Estimates, from a fitted model

Columns: ML-estimated electronic dielectric constant; ML-estimated T_m [K]; ML-estimated Young modulus [GPa]; ML-estimated total thermal conductivity [W/(m K)]; ML-estimated band gap [eV]
Tb2Ru2O7: 6.8, 2017, 220, 3.93, 0.62
GaBiSe3: 10, 982, 40.8, 0.75, 1.26
K₂CdC₄Tl₄: 7.0, 813, 49.7, 5.2, 1.30
Ba₀.₉₅Sr₀.₀₅Te (Fm3̄m): 5.3, 1952, 45.8, 3.10, 3.26
CsFeMn₂O₈: 4.3, 1066, 40.1, 2.26, 1.38
Sr₂Sn₀.₂Ge₀.₈S₄: 4.7, 1490, 49.0, 1.06, 2.90
Li₀.₆Na₀.₄F: 1.8, 1057, 89, 7.1, 11.83
CrI6N3: 7.0, 488, 17.3, 1.34, 1.06